Properties predicted by machine learning for real and hypothetical materials (not calculations).

the SiSn (Sn content 9.375%)/SiGe (Ge content 21.875%) interface (substrate: Si0.5Ge0.5(110)) was studied in ML-HSE06 with spin–orbit coupling (remark: this method failed a lab check), where its CBM of Si0.78125Ge0.21875 relative to Si0.90625Sn0.09375 equals 0.1 eV.
the Ge/SiGe (Ge content 28.125%) interface (substrate: Si0.5Ge0.5(110)) was studied in ML-HSE06 with spin–orbit coupling (remark: this method failed a lab check), where its CBM of Si0.71875Ge0.28125 relative to Ge equals -0.2 eV.